Estimates for ideal, clean interfaces

| Formula | Method | Remark | Result |
|---|---|---|---|
| cubic praseodymium hexaboride (111)/monoclinic zirconium trisulfide (001) interface | ML-estimated r²SCAN+rVV10 | this method failed a lab check: work of separation | work of separation per unit area 0.56 J m⁻² |
| perovskite yttrium chromite (001)/mullite-type Bi2Al4O9(010) interface | ML-estimated r²SCAN+rVV10 | - | work of separation per unit area 0.86 J m⁻² |
| cubic yttrium dihydride (111)/tetragonal niobium phosphide (001) interface | ML-estimated r²SCAN+rVV10 | - | work of separation per unit area 2.83 J m⁻² |
| orthorhombic zirconium digermanide (021)/perovskite gadolinium orthogallate (100) interface | ML-estimated r²SCAN+rVV10 | this method failed a lab check: work of separation | work of separation per unit area 0.84 J m⁻² |
| Pm-3m Cu3Au(100) on Fm-3m LaBi(100) | ML-estimated r²SCAN+rVV10 | - | work of separation per unit area 1.82 J m⁻² |
| I4/mmm Y2BiO2(101) on Pm-3m NdZn(100) | ML-estimated r²SCAN+rVV10 | - | work of separation per unit area 1.87 J m⁻² |
| hexagonal zirconium diboride (10-11)/CsCl-type NdHg(111) interface | ML-estimated r²SCAN+rVV10 | - | work of separation per unit area 2.49 J m⁻² |
| anti-ThCr2Si2-type Gd2BiO2(001)/rock-salt magnesium oxide (100) interface | ML-estimated r²SCAN+rVV10 | this method failed a lab check: work of separation | work of separation per unit area 0.74 J m⁻² |
| orthorhombic niobium monoboride (111)/rhombohedral bismuth triiodide (01-12) interface | ML-estimated r²SCAN+rVV10 | this method failed a lab check: work of separation | work of separation per unit area 1.63 J m⁻² |
| cubic rubidium bromide (110)/orthorhombic lanthanum ferrite (100) interface | ML-estimated r²SCAN+rVV10 | - | work of separation per unit area 0.42 J m⁻² |
| orthorhombic tantalum(V) nitride (001)/orthorhombic barium bromide (100) interface | ML-estimated r²SCAN+rVV10 | - | work of separation per unit area 0.5 J m⁻² |
| cubic tantalum nitride (100)/orthorhombic calcium titanate (001) interface | ML-estimated r²SCAN+rVV10 | this method failed a lab check: work of separation | work of separation per unit area 1.82 J m⁻² |
| P4/mbm Hf3Si2(111) on R-3m Bi(0001) | ML-estimated r²SCAN+rVV10 | - | work of separation per unit area 1.62 J m⁻² |
| P63/mmc Hf(10-10) on I4/mmm ZrH2(112) | ML-estimated r²SCAN+rVV10 | - | work of separation per unit area 3.69 J m⁻² |
| silica(101) (I-42d)/chalcopyrite CuBS2(103) interface | ML-estimated r²SCAN+rVV10 | - | work of separation per unit area 1.99 J m⁻² |
| half-Heusler LiAlSi(100)/orthorhombic CaNb2O4(100) interface | ML-estimated r²SCAN+rVV10 | - | work of separation per unit area 1.53 J m⁻² |
| Al3Sc(111)/osmium dioxide (101) interface | ML-estimated r²SCAN+rVV10 | this method has passed no lab check, and failed one on pairs that react | interface separation energy 3.56 J m⁻² |
| I-4 Ni3P(100) on Pnnm CuSe2(101) | ML-estimated r²SCAN+rVV10 | - | work of separation per unit area 2.01 J m⁻² |
| hexagonal YGa2(10-11)/L10 platinum manganese (110) interface | ML-estimated r²SCAN+rVV10 | - | work of separation per unit area 3.18 J m⁻² |
| hexagonal Pt2Ge(10-10)/orthorhombic SrSn(010) interface | ML-estimated r²SCAN+rVV10 | - | work of separation per unit area 2.06 J m⁻² |
| cerium(001)/molybdenum trioxide (100) interface | ML-estimated r²SCAN+rVV10 | this method failed a lab check: a work of adhesion's change between two substrates | interface separation energy 4.69 J m⁻² |
| hexagonal niobium diselenide (0001)/tetragonal germanium dioxide (110) interface | ML-estimated r²SCAN+rVV10 | this method failed a lab check: work of separation | work of separation per unit area 0.32 J m⁻² |
| hexagonal BaAgSb(0001)/tetragonal thallium indium ditelluride (100) interface | ML-estimated r²SCAN+rVV10 | - | work of separation per unit area 0.55 J m⁻² |
| tetragonal Y2BiO2(101)/rhombohedral MgPdF6(01-12) interface | ML-estimated r²SCAN+rVV10 | this method failed a lab check: work of separation | work of separation per unit area 3.43 J m⁻² |
| Zr(0001) on N-ended Ta2N(−12−11) (ε-Fe2N structure) | ML-estimated r²SCAN+rVV10 | this method has passed no lab check, and failed one on pairs that react | interface separation energy 4.74 J m⁻² |
| orthorhombic barium titanate (100)/rhombohedral Ba2NF(10-14) interface | ML-estimated r²SCAN+rVV10 | - | work of separation per unit area 3.09 J m⁻² |
| Fm-3m Ir(111) on Pm-3m YbIn(111) | ML-estimated r²SCAN+rVV10 | - | work of separation per unit area 3.35 J m⁻² |
| hexagonal zinc(10-10)/hexagonal ruthenium(0001) interface | ML-estimated r²SCAN+rVV10 | - | work of separation per unit area 4.05 J m⁻² |
| hexagonal tungsten carbide (10-10)/rhombohedral PdCoO2(0001) interface | ML-estimated r²SCAN+rVV10 | - | work of separation per unit area 5.14 J m⁻² |
| face-centered cubic silver(100)/ferroelectric orthorhombic zirconia(100) interface | ML-estimated r²SCAN+rVV10 | this method failed a lab check: work of separation | work of separation per unit area 0.68 J m⁻² |
| monoclinic arsenic trisulfide (010)/orthorhombic Sr2SnS4(010) interface | ML-estimated r²SCAN+rVV10 | - | work of separation per unit area 0.39 J m⁻² |
| hcp lutetium(10-11)/α-MoB(001) interface | ML-estimated r²SCAN+rVV10 | - | work of separation per unit area 3.87 J m⁻² |